At the ML-HSE06 + SOC level, an InAs1−xPx (x = 0.1875)/AlAs1−xSbx (x = 0.375) heterostructure on a (001) GaAs0.1875Sb0.8125 substrate (remark: this method failed a lab check) shows a CBO (AlAs0.625Sb0.375 relative to InAs0.8125P0.1875) of 0.90 eV. According to ML-r2SCAN+rVV10 with HSE06 band edges, CdS(10-10) (P63mc)/MgTiO3(10-14) (R-3) has a VBO (CdS relative to MgTiO3) of 2.12 eV. At the ML-r2SCAN+rVV10 level, orthorhombic Mn2Na3H2Br5 (Immm) shows a conduction-band effective mass of 4.9 m_0. At the ML-r2SCAN+rVV10 level, Si0.66Nb0.2B0.14O1.079N0.634 glass (remark: a learned potential made the glass) shows a mass density of 3.10 g/cm^3.